Values estimated by a neural network (not simulated directly).

ML-r²SCAN+rVV10 predicts that C13H8SnF3N2Rb3S2 in #2 has a distance to the next conduction band of 0.07 eV.
ML-r²SCAN+rVV10 gives Be4PoTe3 in #160 a distance to the next conduction band of 0.20 eV.
ML-r²SCAN gives Ca4Sm2TaNbO12 in #2 a distance to the next conduction band of 0.07 eV.
ML-r²SCAN gives Na3LaAc2S6 in R-3 a distance to the next conduction band of 0.16 eV.